Estimated by a model fitted to DFT

4H SiC(10-10) on top of orthorhombic ZnCl2(110) was studied in ML-predicted r2SCAN+rVV10, where its work of separation equals 1.24 J/m².